Surrogate-model predictions

{"formula": "alpha-Al2O3", "sg": "R-3c", "case": "nearest-neighbour pair of N on the O sublattice and Be at an interstitial site", "xc": "ML-estimated HSE06", "binding energy (positive if they attract) (between neutral defects) [eV]": 3.48}
{"formula": "o-HfO2", "sg": "Pca21", "case": "Ti on Hf's site next to W on Hf's site", "xc": "ML-predicted HSE06", "equilibrium binding energy at the conduction band's bottom [eV]": -1.3}